According to an ML model of a dielectric-dependent hybrid + spin-orbit coupling, the LaxY1−xScO3 (x = 0.5)–BiGaxIn1−xO3 (x = 0.75) heterointerface on a (001) LaScO3 substrate (remark: this method failed a lab check) has an electron barrier from the first layer into the second of -2.1 eV.
At the ML model of a dielectric-dependent hybrid + spin-orbit coupling level, the KTaO3–LaAlxY1−xO3 (x = 0.75) heterointerface on a (001) LaAlO3 substrate (remark: this method failed a lab check) shows an electron barrier from the first layer into the second of 2.6 eV.
At the ML model of a dielectric-dependent hybrid + spin-orbit coupling level, the PbZrO3–K0.5Ag0.5Nb0.75Sb0.25O3 heterointerface on a (001) KTaO3 substrate (remark: this method failed a lab check) shows an electron barrier from the first layer into the second of -0.9 eV.
According to an ML model of a dielectric-dependent hybrid + spin-orbit coupling, the LaAlxY1−xO3 (x = 0.75)–SrxPb1−xSnO3 (x = 0.5) heterointerface on a (001) SrZr0.5Hf0.5O3 substrate (remark: this method failed a lab check) has an electron barrier from the first layer into the second of -2.6 eV.